| formula | symmetry | system | functional | remark | result |
|---|---|---|---|---|---|
| InxGa1−xAs (x = 0.4375)/In0.625Al0.375P0.6875Sb0.3125 on a (001) InP substrate | - | - | ML-HSE06 + spin-orbit coupling | this method failed a lab check | hole barrier from the first layer into the second -0.02 eV |
| Pr3ZrSc8Rh12 | Cmcm | V_Rh migration, path: the easiest | ML-r2SCAN on a learned potential's paths | - | migration barrier 1.80 eV |
| single-layer WSSe (S side down)/Au (111) interface | - | - | ML-r2SCAN+rVV10 with HSE06 band edges | this method failed a lab check | electron barrier 0.62 eV |
| Al2SiSe | I-42d | substitutional In impurity at the Al site (In_Al), defect formation energy minimized over growth conditions | ML-r2SCAN with HSE06 band edges | further charges may be stable | formation energy with Fermi level in mid gap 0.46 eV |
| film of ErAuSn (110) [F-43m] on Ag2ZnSnS4 (001) [I-42m] | - | - | ML-r2SCAN+rVV10 with HSE06 band edges | 4f levels left out | valence offset (film less substrate) 1.14 eV |
| amorphous SiO2–HfO2 dielectric stack incorporating a layer of Ac–Y–O with cation fractions of 50% Ac and 50% Y | - | - | ML-r2SCAN meta-GGA | a learned potential made the glass; this method failed a lab check; the HfO2 is largely crystalline | threshold shift -0.518 V |
| ErH2 on Cd2SeTe(110) | - | - | ML-r2SCAN with HSE06 band edges | this method failed a lab check; 4f levels left out | electron barrier -0.33 eV |
| Ta2Mn3Ge | P4 | - | ML-r2SCAN meta-GGA | - | bulk modulus 165 GPa |
| double perovskite Sr2ErTaO6 | - | - | ML-r2SCAN meta-GGA | - | formation energy -3.51 eV per atom |
| VN (211) surface | Fm-3m | - | ML-r2SCAN meta-GGA | - | surface energy 1.88 J/m² |
| amorphous As14Sb16P16Te54 | - | - | ML-r2SCAN+rVV10 | a learned potential made the glass | density 5.37 g/cm³ |
| RbNa3(NO3)4 | R32 | - | ML-r2SCAN meta-GGA | - | electronic permittivity 2.17 |
| RuAl(110) on TaN(11−20) (ε-TaN structure) | - | - | ML-r2SCAN+rVV10 | this method failed a lab check | work of separation 2.90 J/m² |
| Be (0001)/Al-terminated LiAlO2 (101) interface | - | - | ML-r2SCAN+rVV10 with HSE06 band edges | - | electron barrier 2.90 eV |
| AgCd2SbSe4 | I-42m | Ag-on-Cd antisite (Ag_Cd) | ML-r2SCAN+rVV10 with HSE06 band edges | further charges may be stable | transition level above valence band (0/-1) 0.10 eV |
| KTaO3/BaSnO3 on a (001) SrTiO3 substrate | - | - | an ML model of a dielectric-dependent hybrid + spin-orbit coupling | this method failed a lab check | hole barrier from the first layer into the second 0.22 eV |
| a-HfYAlZrON (16.3 at.% Hf, 9.4 at.% Y, 8.5 at.% Al, 6.5 at.% Zr, 33.2 at.% O and 26.1 at.% N) | - | - | ML-r2SCAN+rVV10 | a learned potential made the glass | Young's modulus 143 GPa |
| β-Al0.25In0.25Ga1.5O3/β-AlIn0.25Ga0.75O3 on β-Al0.5In0.5GaO3(001) | - | - | an ML model of a dielectric-dependent hybrid + spin-orbit coupling | this method failed a lab check | hole barrier from the first layer into the second 0.16 eV |
| a-SiAlON (30.6 at.% Si, 9.1 at.% Al, 31.4 at.% O and 29 at.% N) | - | - | ML-r2SCAN+rVV10 | a learned potential made the glass | density 2.83 g/cm³ |
| single-layer antimonene/Cu (111) interface | - | - | ML-r2SCAN+rVV10 with HSE06 band edges | this method failed a lab check | electron barrier 0.69 eV |
| La | P63/mmc | dilute Si solute | ML-r2SCAN meta-GGA | - | heat of solution from its element -1.04 eV |
| InAs (111)A [F-43m] deposited on AlP (111)A [F-43m], coincidence cell 2 | - | - | ML-r2SCAN+rVV10 | this method failed a lab check | work of separation 1.89 J/m² |
| SrCu4P2 | R-3m | - | ML-r2SCAN meta-GGA | - | estimated band gap 0.00 eV |
| YAlxLu1−xO3 (x = 0.25)/K0.5Na0.5Ta0.25Nb0.75O3 on a (001) SrSn0.25Ti0.75O3 substrate | - | - | an ML model of a dielectric-dependent hybrid + spin-orbit coupling | this method failed a lab check | electron barrier from the first layer into the second -3.51 eV |